Estimated by a model fitted to DFT

Within ML-predicted hybrid DFT (HSE06), a complex of lanthanum at the silicon position and gallium at the oxygen position in sinoite (disilicon dinitride oxide) (remark: shallow levels aren't counted) is found to have a charge-state transition level (+4/+3) referenced to the VBM of 0.1 eV.

Within ML-estimated hybrid DFT (HSE06), a complex of an iron interstitial defect and zirconium at the silicon position in alpha-quartz silica (remark: shallow levels aren't counted) is found to have a charge-state transition level (−1/−2) referenced to the VBM of 7.68 eV.

Ag on Ga's site next to interstitial Ga in β-Ga2O3 [C2/m] was studied in estimated hybrid DFT (HSE06) (remark: shallow levels aren't counted), where its charge-state transition level (+3/+2) referenced to the VBM equals 0.27 eV.

A complex of an oxygen interstitial defect and oxygen at the germanium position in zincblende SiGe (chemically ordered alloy) was studied in ML-predicted hybrid DFT (HSE06) (remark: shallow levels aren't counted), where its charge-state transition level (+1/0) referenced to the VBM equals 0.29 eV.